# Approximate values from a learned model for real and hypothetical materials (not calculations)

| compound | space group | functional | remark | result |
|---|---|---|---|---|
| Eu on ZnO(000-1) | - | ML-r2SCAN with HSE06 band edges | this method failed a lab check | electron barrier -0.11 eV |
| V3Ga6GeSe9 | Pmc21 | ML-r²SCAN | - | energy of formation -0.67 eV/atom |